Surrogate-model predictions for real and hypothetical materials (not simulated directly).

tetragonal Ra₂AuScO₄ [P4/mmm, no. 123] was studied in ML-r²SCAN shifted to the HSE06 gap, where its efficiency of an ideal solar cell 0.5 μm thick by direct absorption equals 0.7 %.

Within ML-r²SCAN+rVV10 shifted to the HSE06 gap, K2Na2LaNbTl2Se8 [Fddd] is found to have an efficiency of an ideal solar cell 0.5 μm thick by direct absorption of 23.7 %.

Na4NiSO6 [Cmce] was studied in ML-r²SCAN+U shifted to the HSE06 gap, where its efficiency of an ideal solar cell 0.5 μm thick by direct absorption equals 0.0 %.

tetragonal Cs₄TlCl₅ [I4, no. 79] was studied in ML-r²SCAN+rVV10 shifted to the HSE06 gap, where its efficiency of an ideal solar cell 0.5 μm thick by direct absorption equals 0.0 %.

triclinic La₃Th₃Zn₂O₁₂ [P1, no. 1] was studied in ML-r²SCAN+U shifted to the HSE06 gap, where its efficiency of an ideal solar cell 0.5 μm thick by direct absorption equals 0.7 %.

Within ML-r²SCAN+rVV10 shifted to the HSE06 gap, tetragonal Na₂Ag₂TiSe₄ [I-42m, no. 121] is found to have an efficiency of an ideal solar cell 0.5 μm thick by direct absorption of 6.9 %.

Within ML-r²SCAN shifted to the HSE06 gap+SOC, trigonal Ag₃Al₂Cl₉ [P321, no. 150] is found to have an efficiency of an ideal solar cell 0.5 μm thick by direct absorption of 0.0 %.

Within ML-r²SCAN shifted to the HSE06 gap, orthorhombic AgC₄PN₄Cl₂ [Pbcm, no. 57] is found to have an efficiency of an ideal solar cell 0.5 μm thick by direct absorption of 0.0 %.

Within ML-r²SCAN+U shifted to the HSE06 gap, triclinic Li₄Mn₆WO₁₇ [P-1, no. 2] is found to have an efficiency of an ideal solar cell 0.5 μm thick by direct absorption of 3.7 %.

tetragonal LaOAt [P4/nmm, no. 129] was studied in ML-r²SCAN shifted to the HSE06 gap+SOC, where its efficiency of an ideal solar cell 0.5 μm thick by direct absorption equals 1.0 %.

Within ML-r²SCAN+rVV10 shifted to the HSE06 gap, monoclinic MnO₂(ClO₃) [Cc, no. 9] is found to have an efficiency of an ideal solar cell 0.5 μm thick by direct absorption of 19.9 %.

triclinic Y₂FeGaO₆ [P1, no. 1] was studied in ML-r²SCAN+U shifted to the HSE06 gap, where its efficiency of an ideal solar cell 0.5 μm thick by direct absorption equals 0.2 %.

orthorhombic ZnGa₂P₂S [Pmn2₁, no. 31] was studied in ML-r²SCAN shifted to the HSE06 gap, where its efficiency of an ideal solar cell 0.5 μm thick by direct absorption equals 7.0 %.

Within ML-r²SCAN shifted to the HSE06 gap, monoclinic Mg₂Cu(OH)₆ [P2₁/c, no. 14] is found to have an efficiency of an ideal solar cell 0.5 μm thick by direct absorption of 0.0 %.

Within ML-r²SCAN shifted to the HSE06 gap, monoclinic C₂H₁₂Br₄HgN₆ [C2/c, no. 15] is found to have an efficiency of an ideal solar cell 0.5 μm thick by direct absorption of 0.0 %.

Ca3Cu2Al2F16 [P21] was studied in ML-r²SCAN shifted to the HSE06 gap, where its efficiency of an ideal solar cell 0.5 μm thick by direct absorption equals 0.1 %.

Within ML-r²SCAN shifted to the HSE06 gap, LuScO2I2 [Pmm2] is found to have an efficiency of an ideal solar cell 0.5 μm thick by direct absorption of 0.2 %.

Within ML-r²SCAN shifted to the HSE06 gap+SOC, trigonal ScGaWO₆ [P-31c, no. 163] is found to have an efficiency of an ideal solar cell 0.5 μm thick by direct absorption of 0.2 %.

Within ML-r²SCAN+U+rVV10 shifted to the HSE06 gap, triclinic GaTlF₃ [P-1, no. 2] is found to have an efficiency of an ideal solar cell 0.5 μm thick by direct absorption of 0.5 %.

orthorhombic KAg₄H₇ [P2₁2₁2₁, no. 19] was studied in ML-r²SCAN shifted to the HSE06 gap, where its efficiency of an ideal solar cell 0.5 μm thick by direct absorption equals 16.0 %.

Within ML-r²SCAN shifted to the HSE06 gap, monoclinic Ba₃Sr₃P₂N₂ [C2/m, no. 12] is found to have an efficiency of an ideal solar cell 0.5 μm thick by direct absorption of 26.6 %.

Within ML-r²SCAN+U shifted to the HSE06 gap, triclinic MnFe₂PbF₁₂ [P-1, no. 2] is found to have an efficiency of an ideal solar cell 0.5 μm thick by direct absorption of 3.2 %.

Within ML-r²SCAN+rVV10 shifted to the HSE06 gap, triclinic KZn₂I₅ [P1, no. 1] is found to have an efficiency of an ideal solar cell 0.5 μm thick by direct absorption of 0.2 %.

CrV2WO6 [Cm] was studied in ML-r²SCAN+U shifted to the HSE06 gap, where its efficiency of an ideal solar cell 0.5 μm thick by direct absorption equals 24.0 %.